Zn0.75Mg0.25O/Ga0.625Al0.375N heterojunction, strained to AlN (10−10) by ML-HSE06+SOC (remark: this method failed a lab check) => valence band offset (first layer relative to the second layer) 0.17 eV
CuZn(110) coating on fluorite-type PbF2(110) by ML-r2SCAN+rVV10 with HSE06 band edges => electron injection barrier 2.33 eV
MgNb2Te6Y (Pnma) by ML-r2SCANh => predicted Eg 0.31 eV
CdO4V2 (C222_1) by ML-hybrid DFT (HSE06) => optical permittivity ε_opt 5.21
Mo(110) contact to single-layer WSSe (S side down) by ML-r2SCAN+rVV10 with HSE06 band edges (remark: this method failed a lab check) => electron injection barrier 0.62 eV
CuRh3S4Te (Pna2_1) by ML-DFT (r2SCAN) => predicted Eg 0.11 eV
Zr (P63/mmc), dilute Ti solute by ML-DFT (r2SCAN) => solution energy relative to the elemental solute 0.26 eV
LaRh2Y2 (P4/mbm) by ML-DFT (r2SCAN) => ħω_p 3.06 eV
Ra3Se2S (C2/c) by ML-r2SCAN+rVV10 (remark: without LO-TO splitting) => highest-frequency Γ mode without LO–TO splitting 173 cm-1
stack of two HfZrS6 monolayers by ML-r2SCAN+rVV10 (remark: this method failed a lab check) => work of adhesion 0.325 J m⁻²
(11-22)-oriented AgO12RbTa2Te2 surface (P312) by ML-DFT (r2SCAN) => ionization potential (IP) 5.83 eV
Al2Ba3In4O12 (P2_1) by ML-DFT (r2SCAN) (remark: without LO-TO splitting) => highest-frequency Γ mode without LO–TO splitting 804 cm-1